Surrogate-model predictions

Calculations on an Agᵢ center in Ag₂TaO₃Cl [Pm, monoclinic] (at the allowed chemical potentials that minimize its formation energy) with ML-r²SCAN with HSE06 band edges (remark: further charges may be stable) yield a defect formation enthalpy with the Fermi energy at midgap of 0.71 eV.

With ML-r²SCAN with HSE06 band edges, we obtain for Zn on Sc's site in ScAlO3 [Pnma] (in the growth that favours it most) (remark: further charges may be stable) a defect formation enthalpy with the Fermi energy at midgap of -0.16 eV.

Calculations on a Cd_Ga center in CdGa₁₈P₁₈S [P1, triclinic] (at the allowed chemical potentials that minimize its formation energy) with ML-r²SCAN with HSE06 band edges (remark: further charges may be stable) yield a defect formation enthalpy with the Fermi energy at midgap of 0.14 eV.

With ML-r²SCAN+rVV10 with HSE06 band edges, we obtain for a Mn_Cd center in ordered Mg₀.₂₅Cd₀.₇₅Te [P4̄3m, cubic] (at the allowed chemical potentials that minimize its formation energy) (remark: further charges may be stable) a defect formation enthalpy with the Fermi energy at midgap of 0.02 eV.

Calculations on a Sᵢ center in Al₂TeS₂ [I4₁md, tetragonal] (at the allowed chemical potentials that minimize its formation energy) with ML-r²SCAN+rVV10 with HSE06 band edges (remark: further charges may be stable) yield a defect formation enthalpy with the Fermi energy at midgap of 1.33 eV.

Calculations on a V_Se center in MgIn₂Se₂S₂ [R3̄m, rhombohedral] (at the allowed chemical potentials that minimize its formation energy) with ML-r²SCAN+rVV10 with HSE06 band edges (remark: further charges may be stable) yield a defect formation enthalpy with the Fermi energy at midgap of 1.27 eV.

With ML-r²SCAN+rVV10 with HSE06 band edges, we obtain for a Se_Cd center in CdBeSe₂ [I4̄2d, tetragonal] (at the allowed chemical potentials that minimize its formation energy) (remark: further charges may be stable) a defect formation enthalpy with the Fermi energy at midgap of 1.50 eV.

With an ML model of the study of a defect (r²SCAN+rVV10, against HSE06's band edges), we obtain for interstitial O in In7AlAs8 [F-43m] (remark: further charges may be stable) a mid-gap defect formation energy in the most favourable chemical-potential limit of 2.96 eV.

With ML-r²SCAN with HSE06 band edges, we obtain for interstitial Ti in MgTi2O5 [Pbam] (in the growth that favours it most) (remark: further charges may be stable) a defect formation enthalpy with the Fermi energy at midgap of -2.72 eV.

Calculations on a Zr_Y center in YAl₇N₈ [Cm, monoclinic] (at the allowed chemical potentials that minimize its formation energy) with ML-r²SCAN with HSE06 band edges (remark: further charges may be stable) yield a defect formation enthalpy with the Fermi energy at midgap of -0.80 eV.

Calculations on interstitial H in CdTe [F-43m] (in the growth that favours it most) with ML-r²SCAN+rVV10 with HSE06 band edges (remark: further charges may be stable) yield a defect formation enthalpy with the Fermi energy at midgap of 1.90 eV.

With ML-r²SCAN+rVV10 with HSE06 band edges, we obtain for a V_Ac center in Ac₂Se₂S [R3m, rhombohedral] (at the allowed chemical potentials that minimize its formation energy) (remark: further charges may be stable) a defect formation enthalpy with the Fermi energy at midgap of 2.15 eV.